Neural-network predictions for possibly hypothetical materials (not simulated directly).

SnCF$_{8}$ (P31m), F-on-C antisite defect ($\mathrm{F_{C}}$)
functional: ML-r2SCAN+rVV10 with HSE06 band edges
remark: further charges may be stable
ε(0/1−) − E$_{v}$: 3.3 eV

P3N5 (C2/c), Se on N's site
functional: ML-DD-RSH-CAM
remark: further charges may be stable
ε(1+/0) − E$_{v}$: 3.6 eV

BeTe on amorphous HfO2
functional: ML-r²SCAN
remark: a learned potential made the glass; this method failed a lab check
Φ$_{m}$,eff: 3.6 eV

NaHBe3O4 (I4/m), neutral O vacancy, O-rich
functional: ML-r²SCAN
defect formation energy: 5.8 eV

spiroffite-type Co$_{2}$Te$_{3}$O$_{8}$, 300 K
functional: ML-r2SCAN+U
κ$_{L}$ (isotopically pure): 2.6 W/(m K)

orthorhombic dicalcium stannide, (001) surface plane
functional: ML-r²SCAN
surface formation energy: 0.7 J m-2

interface between Rh(111) and ThO$_{2}$(110)
functional: ML-r2SCAN+rVV10 with HSE06 band edges
E$_{c}$ − E$_{F}$ at the interface: 3.5 eV

C16H14ClNO (P21), (100) surface
functional: ML-r2SCAN+rVV10
E$_{vac}$ − E$_{VBM}$: 5.2 eV

B2 ErMg(100) deposited on rhombohedral NaBiO$_{3}$(0001)
functional: ML-r2SCAN+rVV10 with HSE06 band edges
remark: this method failed a lab check; 4f levels left out
E$_{c}$ − E$_{F}$ at the interface: -0.6 eV

Y$_{4}$Zn$_{9}$GeMo$_{2}$ (P2$_{1}$/m)
functional: ML-r²SCAN
estimated band-gap energy: 0.0 eV

amorphous Al38Si36La13Y13 oxynitride with 6% N
functional: an ML model of a learned potential
ρ$_{mass}$: 3.6 g/cm³

tetragonal Zn$_{3}$P$_{2}$(001) covered by olivine-type BeAl$_{2}$O$_{4}$(100)
functional: ML-r2SCAN+rVV10
remark: this method failed a lab check
ideal work of separation (W$_{sep}$): 1.5 J m-2

junction between β-Al$_{0.5}$In$_{0.25}$Ga$_{1.25}$O$_{3}$ and β-Al$_{1.25}$In$_{0.25}$Ga$_{0.5}$O$_{3}$, coherently strained to ($\bar{2}$01)-oriented β-AlIn$_{0.25}$Ga$_{0.75}$O$_{3}$
functional: an ML model of a dielectric-dependent hybrid + spin-orbit coupling
remark: this method failed a lab check
valence band offset of β-Al$_{0.5}$In$_{0.25}$Ga$_{1.25}$O$_{3}$ with respect to β-Al$_{1.25}$In$_{0.25}$Ga$_{0.5}$O$_{3}$: 0.3 eV

BaMg(CO3)2 (R-3c), V on Mg's site
functional: ML-r2SCAN with HSE06 band edges
remark: further charges may be stable
ε(0/1−) − E$_{v}$: 5.7 eV

intermetallic ThIrSn (P6$_{3}$mc)
functional: ML-HSE
estimated band-gap energy: 0.0 eV

melt-quenched amorphous In$_{0.73}$Ge$_{0.12}$Mg$_{0.12}$Zn$_{0.03}$O$_{1.485}$
functional: ML-r2SCAN+rVV10
remark: a learned potential made the glass
mass density ρ$_{m}$: 6.3 g/cm³